ML-r²SCAN gives the Pd₂Ga/H-terminated diamond(111) contact an interfacial energy σ of 0.2 J m⁻².
ML-r²SCAN predicts that the ErPt₂/ZnTe(001) contact has an interfacial energy σ of 0.4 J m⁻².
ML-r²SCAN predicts that the ScAg/InP(110) contact has an interfacial energy σ of -1.3 J m⁻².
ML-r²SCAN predicts that the Y₂In/SiGe(001) contact has an interfacial energy σ of -0.9 J m⁻².
ML-r²SCAN predicts that OsO2 on CdSe(0001) has an interfacial energy σ of 0.1 J m⁻².
ML-r²SCAN gives the CaAg/AlGaN₂(0001) contact an interfacial energy σ of 0.9 J m⁻².
ML-r²SCAN gives the CuTe/GaN(101̄0) contact an interfacial energy σ of 1.6 J m⁻².
ML-r²SCAN gives the Ca₅Au₂/AlAs(110) contact an interfacial energy σ of -0.8 J m⁻².
ML-r²SCAN gives Pt3Ga on GaN(000-1) an interfacial energy σ of 0.8 J m⁻².
ML-r²SCAN gives the TaS₂/Si(110) contact, with S segregated at the interface an interfacial energy σ of 0.3 J m⁻².
ML-r²SCAN gives the Ti/4H-SiC(0001̄) contact an interfacial energy σ of -1.5 J m⁻².
ML-r²SCAN predicts that Fe3Si on 6H-SiC(000-1) has an interfacial energy σ of 2.9 J m⁻².
ML-r²SCAN gives the Gd₃Si₅/4H-SiC(0001) contact an interfacial energy σ of 1.7 J m⁻².
ML-r²SCAN gives the ScPd₃/AlSb(110) contact an interfacial energy σ of 0.1 J m⁻².
ML-r²SCAN predicts that HfNi2Ga on GaSb(110) has an interfacial energy σ of 0.7 J m⁻².
ML-r²SCAN gives the TiNiGa/c-BN(001) contact an interfacial energy σ of 3.6 J m⁻².